Estimated by a model fitted to DFT

ML-predicted HSE run on m-hafnium oxide, iron in an interstitial position paired with a nitrogen-on-oxygen substitution (Fe_i–N_O) finished: E_bind (neutral pair from neutral constituents, energy cost of separating the pair) = 2.65 eV
estimated HSE run on anatase titanium dioxide, strontium-on-titanium substitution paired with a boron-on-titanium substitution (Sr_Ti–B_Ti) finished: E_bind (Fermi level at the host's own trapped hole's level, energy cost of separating the pair) = 0.78 eV
ML-estimated HSE run on baddeleyite (zirconia), lithium in an interstitial position paired with a scandium-on-zirconium substitution (Li_i–Sc_Zr) finished: E_bind (neutral pair from neutral constituents, energy cost of separating the pair) = 4.96 eV
ML-HSE run on aluminum nitride, nickel in an interstitial position paired with a molybdenum-on-aluminum substitution (Ni_i–Mo_Al) finished: E_bind (Fermi energy at the conduction band edge, energy cost of separating the pair) = 1.11 eV